Estimates for ideal, clean interfaces

[ML-predicted r²SCAN+rVV10] P42/mnm IrO2(110) on P4mm BaTiO3(100) (remark: this method failed a lab check: work of separation): work of separation = 2.3 J/m^2
[ML-predicted r²SCAN+rVV10] hexagonal Mg(10-10) on B2 TiRe(100): work of separation = 3.5 J/m^2
[ML-predicted r²SCAN+rVV10] trigonal AgScSe2(10-10) on cubic NaCl(100): work of separation = 0.4 J/m^2
[ML-predicted r²SCAN+rVV10] pyroxene-type BiGaO3(100) on SiO2(110) (I-42d): work of separation = 2.2 J/m^2
[ML-predicted r²SCAN+rVV10] Fm-3m TiN(100) on Cmce CoGe2(111): work of separation = 1.3 J/m^2
[ML-predicted r²SCAN+rVV10] α-Pt2Si(100) on cubic Ca(100): work of separation = 3 J/m^2
[ML-predicted r²SCAN+rVV10] face-centered cubic Ag(110) on tetragonal Si3Ge(210) [diamond structure (310)] (remark: this method failed a lab check: work of separation): work of separation = 1.9 J/m^2
[ML-predicted r²SCAN+rVV10] hexagonal Ho(0001) on cubic GaN(110) (remark: this method failed a lab check: work of separation): work of separation = 3.1 J/m^2
[ML-predicted r²SCAN+rVV10] hexagonal Ti(0001) on monoclinic Hf2Te(001): work of separation = 2.5 J/m^2
[ML-predicted r²SCAN+rVV10] β-WP2(010) on orthorhombic Sr2Si(001) (remark: this method failed a lab check: work of separation): work of separation = 1.7 J/m^2
[ML-predicted r²SCAN+rVV10] zircon-type ZrSiO4(100) on trigonal Nd2O2S(0001): work of separation = 1.4 J/m^2
[ML-predicted r²SCAN+rVV10] W(110) coating on B-terminated aluminium diboride-structured ScB2(0001) (remark: this method has passed no lab check, and failed one on pairs that react): work of separation = 6.5 J/m^2
[ML-predicted r²SCAN+rVV10] orthorhombic VB(001) on monoclinic Ni3Sn4(001): work of separation = 3.2 J/m^2
[ML-predicted r²SCAN+rVV10] Tl(0001) on BeO(10−10) (wurtzite structure) (remark: this method failed a lab check: a work of adhesion's change between two substrates): work of separation = 0.5 J/m^2
[ML-predicted r²SCAN+rVV10] monoclinic CaGa4O7(100) on CsCl-type TlCl(110): work of separation = 0.7 J/m^2
[ML-predicted r²SCAN+rVV10] L12 NbIr3(100) on trigonal Si3N4(10-10) (remark: this method failed a lab check: work of separation): work of separation = 3.2 J/m^2
[ML-predicted r²SCAN+rVV10] orthorhombic YSi(001) on zinc-blende BeTe(110) (remark: this method failed a lab check: work of separation): work of separation = 0.8 J/m^2
[ML-predicted r²SCAN+rVV10] hexagonal Co(10-10) on rhombohedral MgAl2Se4(0001) (remark: this method failed a lab check: work of separation): work of separation = 0.5 J/m^2
[ML-predicted r²SCAN+rVV10] monoclinic Pt3Si(10-1) on tetragonal Sn(100): work of separation = 2.2 J/m^2
[ML-predicted r²SCAN+rVV10] cubic TbHg(111) on tetragonal ZrH2(101): work of separation = 2 J/m^2
[ML-predicted r²SCAN+rVV10] orthorhombic CaAg(010) on hexagonal NbSi2(10-10): work of separation = 2.1 J/m^2
[ML-predicted r²SCAN+rVV10] CsCl-type TmTl(111) on tetragonal Ta2Si(112): work of separation = 3.1 J/m^2
[ML-predicted r²SCAN+rVV10] cubic TiN(100) on cubic CoAl2O4(100) (remark: this method failed a lab check: work of separation): work of separation = 2.4 J/m^2
[ML-predicted r²SCAN+rVV10] Ca(001) coating on CrB-structured YSi(010) (remark: this method has passed no lab check, and failed one on pairs that react): work of separation = 1.2 J/m^2
[ML-predicted r²SCAN+rVV10] hexagonal WC(10-10) on tetragonal Ba3SiO5(001) (remark: this method failed a lab check: work of separation): work of separation = 0.8 J/m^2
[ML-predicted r²SCAN+rVV10] cubic MgAu(110) on cubic Laves phase ZrW2(111): work of separation = 3.3 J/m^2
[ML-predicted r²SCAN+rVV10] Pnma SrRuO3(010) on P63/mmc PdTe(10-10): work of separation = 1 J/m^2
[ML-predicted r²SCAN+rVV10] hexagonal LiPd(10-10) on D03 Fe3Al(100): work of separation = 3.4 J/m^2
[ML-predicted r²SCAN+rVV10] cubic Pd13Te3(100) on tetragonal KN3(001) (remark: this method failed a lab check: work of separation): work of separation = 0.6 J/m^2
[ML-predicted r²SCAN+rVV10] R-3m PdCoO2(0001) on R-3m MoB2(10-14): work of separation = 4.5 J/m^2
[ML-predicted r²SCAN+rVV10] Ca(001) coating on rock salt-structured LiF(001) (remark: this method failed a lab check: a work of adhesion's change between two substrates): work of separation = 0.3 J/m^2
[ML-predicted r²SCAN+rVV10] cubic TiRu(111) on bcc Cs(110): work of separation = 1.1 J/m^2